Estimates, from a fitted model

# ML-estimated bulk modulus K [GPa]; ML-estimated melting point [kelvins]; ML-estimated formation enthalpy [eV/atom]; ML-estimated Debye temperature [kelvin]; ML-estimated shear modulus [GPa]
Hg4O, 32.6, 520, -0.10, 88.6, 9
Ca2MoRuO6, 177, 1800, -2.38, 494, 67
Pr3Si2, 60, 1700, -0.75, 251, 33
Ti0.8898Ta0.0182Nb0.2Al0.892, 119, 1700, -0.40, 501, 73
MnSi0.8Ge0.2, 155, 1400, -0.32, 592, 100
FeH7LiMn2, 57, 920, -0.19, 546, 46
Mn0.5Fe0.5Te0.92, 30.3, 1200, -0.33, 174, 17
AsSeCl3, 10.1, 320, -0.56, 147, 5.7
KLa0.6Y0.4O2, 74, 2000, -2.98, 384, 43
hexagonal Co4SiC4 (space group P6_3mc, No. 186), 221, 1500, 0.04, 588, 100
OsK2O4, 54, 1100, -1.56, 290, 26
KInHg3Te5, 22.4, 830, -0.41, 125, 11
MnVF6, 15.0, 910, -2.99, 318, 21
GdO, 150, 2800, -3.13, 366, 80
Al0.8Co5.688Mn0.632W0.88, 211, 1600, -0.13, 449, 100
CuCr3O, 152, 1600, -0.60, 449, 80
La0.8N0.2B6, 179, 2800, -0.48, 784, 130
BaKF3 (space group Pm-3m), 40.3, 1300, -3.66, 283, 19
La0.95Eu0.05, 26.1, 1100, -0.03, 140, 14
Al2NbTa2TmO12, 196, 1900, -3.32, 508, 90
ZnGe2N2, 104, 1300, -0.17, 455, 63
AlCsS2, 21.5, 1300, -1.60, 187, 10
Cs3MgMnAlF12, 37.9, 960, -3.32, 284, 21
hexagonal Os4Co (space group P6_3/mmc, No. 194), 364, 2600, 0.01, 457, 230
cubic InLi3 (space group Fm-3m, No. 225), 25.7, 760, -0.25, 260, 14
Sm1.8Gd0.2CuO4, 141, 2000, -2.97, 395, 69
MgAgF5, 31.2, 810, -2.24, 319, 24
Ni2Nd3O7, 154, 1900, -2.79, 393, 62
HPt, 215, 1000, 0.09, 262, 51
Sn0.4Ge0.6, 63, 760, 0.02, 278, 35
Sm1.93Ge0.07Ir2O7, 198, 1900, -2.26, 397, 73